These calculated values have been blurred a little, so none is exact.

The Ec(Cu₂GeSe₃) - Ec(AlSb) for the monoclinic Cu₂GeSe₃(010)/B3 AlSb(110) interface, according to approximate r²SCAN+rVV10 with HSE06 band edges, is -0.31 eV.
Method: approximate r²SCAN+rVV10 with HSE06 band edges; property: Ec(InGaSb₂) - Ec(SnTe); structure: the tetragonal InGaSb₂(100) [zincblende (110)]/cubic SnTe(110) interface; value: -0.33 eV.
The approximate r²SCAN+rVV10 with HSE06 band edges Ec(MoSe₂) - Ec(MgB₉N) for the hexagonal MoSe₂(0001)/rhombohedral MgB₉N(0001) interface is -0.6 eV.
Within approximate r²SCAN+rVV10 with HSE06 band edges, the Ec(Al₂TiO₅) - Ec(SrZrN₂) for Cmcm Al2TiO5(010) on R-3m SrZrN2(10-14) comes to about 1.22 eV.
The approximate r²SCAN+rVV10 with HSE06 band edges result for the Ec(GeO₂) - Ec(Ca₂SnO₄) of the tetragonal GeO₂(101)/orthorhombic Ca₂SnO₄(111) interface is about -0.68 eV.
The approximate r²SCAN+rVV10 with HSE06 band edges number for the Ec(BaTiO₃) - Ec(ZrOS) of the orthorhombic perovskite BaTiO₃(010)/cubic ZrOS(110) interface is -2.26 eV.
The Ec(GaAs) - Ec(KErS₂) that approximate r²SCAN+rVV10 with HSE06 band edges assigns to F-43m GaAs(110) on R-3m KErS2(10-14) (remark: 4f levels left out) is -0.89 eV.
Next is the cubic CdF₂(110)/cubic Ca₃BiN(110) interface, where approximate r²SCAN+rVV10 with HSE06 band edges puts the Ec(CdF₂) - Ec(Ca₃BiN) at about -1.32 eV.
For P42/mnm MgH2(100) on I-42d AgAlTe2(110), the Ec(MgH₂) - Ec(AgAlTe₂) expected from approximate r²SCAN+rVV10 with HSE06 band edges is 0.30 eV.
In approximate r²SCAN+rVV10 with HSE06 band edges, the Ec(CeO₂) - Ec(ZnSe) associated with the cubic CeO₂(110)/cubic ZnSe(110) interface is -1.16 eV.
The value we adopt for the approximate r²SCAN+rVV10 with HSE06 band edges Ec(SrS) - Ec(LiRhO₂) of the cubic SrS(100)/rhombohedral LiRhO₂(101̄4) interface is about -0.51 eV.
